Q: What does ML-r²SCAN+rVV10 with HSE06 band edges give for N_O in WBi₆O₁₂ in R3̄, #148 (remark: further charges may be stable)?
A: The charge-state transition level (0/+) referenced to the VBM is 0.65 eV.

Task: estimate the ML-r²SCAN result for Ga₃Pb₃Ge₂SbO₁₄ in P1̄, #2.
Answer: mean κ_lat at room temperature with no phonon–isotope scattering (r2SCAN phonon BTE) 1.17 W m-1 K-1

Q: What does ML-r²SCAN with HSE06 band edges give for TaS2 on ZnTe(110) (remark: this method failed a lab check)?
A: The ΦBn is 1.44 eV.

Q: What does ML-r²SCAN+rVV10 give for Ti-terminated tetragonal perovskite-structured PbTiO₃(100) with a NiAl(110) overlayer (remark: this method failed a lab check)?
A: The ideal work of separation is 1.27 J/m2.

Task: estimate the ML-r²SCAN result for the (114) surface of Ta5Mo2C5 in I4/mmm.
Answer: specific surface energy 2.04 J/m2

Q: What does ML-r²SCAN+rVV10 with HSE06 band edges give for Bi₂Al₄O₉(010) on a CdTe(110) substrate?
A: The valence band offset Ev(Bi₂Al₄O₉) − Ev(CdTe) is -1.86 eV.

Task: estimate the ML-r²SCAN+rVV10 result for monolayer PtSe2 on VTe2.
Answer: unrelaxed separation energy per unit area 0.29 J/m2

Task: estimate the ML-r²SCAN+rVV10 result for Mn₂GeS₄ in I4̄2m, #121.
Answer: estimated VBM–CBM gap 2.04 eV